Estimates, from a fitted model

Columns: ML-estimated band gap [eV]; ML-estimated Debye characteristic temperature [K]
Br6Cs2NaNd 5.16 142
Gd2GeInO8Yb 3.74 401
Hf0.5Mn0.5O2 1.76 516
CrGa7Sr3Te16Tl2 0.87 163
As2S6Tl2Zn 2.05 182
Ba4In2Bi4S13 1.54 219
YbO0.97Te0.03 0.29 353
AgGa0.93In0.07Te2 1.27 179
LaOSe 1.74 288
R-3m Rb0.91K0.09YS2 3.99 293
Ni2SSe 0.03 309
Ni0.7Sr0.3SbO3 2.68 460
K2Ga2.97As0.03 0.72 237
Ga0.3In0.7P (No. 216) 1.70 333
Ge0.6Si0.4O2 6.32 443
CdBr1.4Cl0.6 4.74 157
Na2TiMo0.2Te0.8O6 2.98 546
Al4LiS8Tl 3.31 278
R-3m Bi2Se2.99Te0.01 0.28 181
Ga0.95Fe0.05I3O9 3.15 265
AgGaSe6Sr4 2.29 225
Cs0.95K0.05LaCdTe3 2.05 129
Cd4I3In2 1.93 130
Ag2ZnSnS3.3Se0.7 1.80 219
CrEu2O7Sb 2.56 453
Rb5S12Sb3Zr 2.07 175
Cs5Li6(FeO2)11 2.70 367
Ba2GaNbO6 3.68 460
Sc8CrTe13Cl 0.47 223
Bi1.8Gd0.2Fe4O9 2.17 370
Zn0.75Pb0.25Hg3S2Cl4 2.60 144
Hg0.97Ba0.03Cl 3.46 118